Formula, Functional, Remark, Formation energy per atom [eV/atom]
Ge₁₄Si₉Te₇₇ glass, ML-r²SCAN+D3, a learned potential made the glass, 0.07
amorphous Si74As26 oxide, ML-r2SCAN, a learned potential made the glass, -2.68
amorphous As59Te41, ML-r²SCAN+D3, a learned potential made the glass, 0.12
Si₂₁Se₇₉ glass, ML-r²SCAN+D3, a learned potential made the glass, -0.22
amorphous Si62La27Al11 oxide, ML-r2SCAN, a learned potential made the glass, -3.17
Si₀.₄₄Sr₀.₃₃Ti₀.₂₃O₁.₅₀₁N₀.₁₁₃ glass, ML-r2SCAN, a learned potential made the glass, -3.01
As₁₄Ge₉Sb₇Se₇₀ glass, ML-r²SCAN+D3, a learned potential made the glass, -0.08
amorphous Mg70S30 oxynitride with 39% N, ML-r2SCAN, a learned potential made the glass, -2.02
amorphous Si68Sc15Ti9Al8 oxynitride with 37% N, ML-r2SCAN, a learned potential made the glass, -2.29
amorphous Cd60Sb21Y19 oxide, ML-r2SCAN, a learned potential made the glass, -2.08
Ti₀.₅₂Te₀.₄₈O₁.₄₀₅N₀.₃₉₆ glass, ML-r2SCAN, a learned potential made the glass, -1.80
29.9Y₂O₃–50.7SiO₂–13.4Ta₂O₅–6Al₂O₃ glass (mol%), ML-r2SCAN, a learned potential made the glass, -3.30
Si₁₃Ga₁₃Se₇₄ glass, ML-r²SCAN+D3, a learned potential made the glass, -0.29
amorphous Ge53Si10Se37, ML-r²SCAN+D3, a learned potential made the glass, -0.07
amorphous Si51Al30Sc13La6 oxide, ML-r2SCAN, a learned potential made the glass, -3.12
68.3SiO₂–24.2La₂O₃–7.5TiO₂ glass (mol%), ML-r2SCAN, a learned potential made the glass, -3.28
Al₀.₄₈Si₀.₂₇La₀.₂₅O₀.₉₂₂N₀.₄₇₅ glass, ML-r2SCAN, a learned potential made the glass, -2.56
As₄₈Sb₁₁Se₃₆S₅ glass, ML-r²SCAN+D3, a learned potential made the glass, 0.00
amorphous Si63Ta17Sr15Ti5 oxynitride with 23% N, ML-r2SCAN, a learned potential made the glass, -2.52
Si₀.₅Al₀.₂₃Sr₀.₂Mg₀.₀₇O₁.₃₁₉N₀.₁₉₇ glass, ML-r2SCAN, a learned potential made the glass, -2.81
amorphous Si81Y19 oxynitride with 29% N, ML-r2SCAN, a learned potential made the glass, -2.46
S₁₄Sb₂₁Ga₉Te₄₄Se₁₂ glass, ML-r²SCAN+D3, a learned potential made the glass, -0.15
Ge₂₂Ga₈Si₇Te₅₄Se₉ glass, ML-r²SCAN+D3, a learned potential made the glass, -0.06
amorphous S37Ga8Si7Se48, ML-r²SCAN+D3, a learned potential made the glass, -0.16
Ga₁₅Si₃Ge₅₀As₃₂ glass, ML-r²SCAN+D3, a learned potential made the glass, -0.21
As₁₂S₆₁Te₂₇ glass, ML-r²SCAN+D3, a learned potential made the glass, 0.06
As₁₀Ga₁₄Ge₁₅Se₂₅Te₃₆ glass, ML-r²SCAN+D3, a learned potential made the glass, -0.14
P₂₆Si₁₇Ge₇Ga₅₀ glass, ML-r²SCAN+D3, a learned potential made the glass, -0.57
Mg₀.₅₄Si₀.₄₆O₀.₈₄N₀.₄₁₄ glass, ML-r2SCAN, a learned potential made the glass, -2.27
Si₀.₄₃Y₀.₃₉Mg₀.₁₈O₁.₄₆N₀.₁₁ glass, ML-r2SCAN, a learned potential made the glass, -3.16
amorphous Si50La38Ti12 oxide, ML-r2SCAN, a learned potential made the glass, -3.29
Ge₄₈Ga₈Si₇Te₂₀S₁₇ glass, ML-r²SCAN+D3, a learned potential made the glass, -0.07